Learned estimates of DFT results for known or invented materials

Al2GeBr8 (space group C2/m) was studied in ML-r2SCAN+rVV10, where its predicted smallest same-k valence-to-conduction gap with SOC equals 3.52 eV. CaSnO2(C2O4) (space group Cmmm) was studied in ML-r²SCAN, where its predicted smallest same-k valence-to-conduction gap with SOC equals 3.48 eV.